Estimates from a network trained on simulations for known or invented materials (not simulated directly)

crystal; space group; method; elastic constant C44 [GPa]
NaRaIrH6; F-43m; ML-r2SCAN; 15
NbVB2; Amm2; ML-r2SCAN; 223
Mn4Co3; R-3; ML-r2SCAN; 101
CoMoPd8RuSe19; C2/c; ML-r2SCAN+rVV10; 31